Estimates for ideal, clean interfaces

surrogate r²SCAN+rVV10 predicts that YZn(100) (Pm3̄m) on BaH₂(001) (Pnma) (remark: this method failed a lab check: work of separation) has an ideal work of separation (W_sep) of 1.16 J/m².
surrogate r²SCAN+rVV10 predicts that Hf₂Si(001) (I4/mcm) on Ti₅Si₄(001) (P4₁2₁2) has an ideal work of separation (W_sep) of 4.17 J/m².
surrogate r²SCAN+rVV10 gives AlInAs₂(100) (P4̄m2) [zincblende (110)] on Mg₃P₂(110) (Ia3̄) an ideal work of separation (W_sep) of 1.82 J/m².
surrogate r²SCAN+rVV10 gives Hf(0001) on SrF2(110) (fluorite structure) (remark: this method failed a lab check: a work of adhesion's change between two substrates) a separation work of 0.89 J/m².
surrogate r²SCAN+rVV10 gives Mo₂C(010) (Pbcn) on Nb(110) (Im3̄m) an ideal work of separation (W_sep) of 4.89 J/m².
surrogate r²SCAN+rVV10 predicts that CrSb(101̄0) (P6₃/mmc) on LiI(100) (Fm3̄m) (remark: this method failed a lab check: work of separation) has an ideal work of separation (W_sep) of 0.21 J/m².
surrogate r²SCAN+rVV10 predicts that R32 Ni3Se2(01-12) on P-3m1 CaCd2Sb2(0001) (remark: this method failed a lab check: work of separation) has an ideal work of separation (W_sep) of 0.41 J/m².
surrogate r²SCAN+rVV10 predicts that P6/mmm VB2(10-12) on Pm-3m ScAl3(100) has an ideal work of separation (W_sep) of 4.08 J/m².
surrogate r²SCAN+rVV10 gives Pt(111) (Fm3̄m) on Nb₃S₄(101̄0) (P6₃/m) an ideal work of separation (W_sep) of 2.34 J/m².
surrogate r²SCAN+rVV10 predicts that Bi(011̄2) (R3̄m) on TiO₂(100) (P4₂/mnm) (remark: this method failed a lab check: work of separation) has an ideal work of separation (W_sep) of 0.3 J/m².
surrogate r²SCAN+rVV10 predicts that Mo₃Ga(100) (Pm3̄n) on HfO₂(110) (Fm3̄m) (remark: this method failed a lab check: work of separation) has an ideal work of separation (W_sep) of 1.84 J/m².
surrogate r²SCAN+rVV10 gives I4/mcm CuAl2(110) on Im-3m Mo(110) an ideal work of separation (W_sep) of 3.93 J/m².